Estimates, from a fitted model

# ML-estimated Debye temperature [K]; ML-estimated highest optical phonon frequency [meV]; ML-estimated average atomic volume [Å³]; ML-estimated Young modulus [GPa]
Mn0.98Sb0.02S = 310, 35.1, 19.4, 66
BP2Pd5 = 243, 76.1, 13.4, 108
Nb3Sr5O = 192, 43.0, 32, 41.2
SrSb3 = 184, 20.5, 31, 48.5
PbRu4Cu3Se12 = 240, 33.7, 19.3, 92
PdP = 295, 52.2, 15.5, 134
BaSb3 = 172, 21.4, 34, 47.1
Zn3Sb0.4975Cr0.0149Bi1.4776Te0.01 (P-3m1, trigonal) = 160, 24.0, 25, 40.7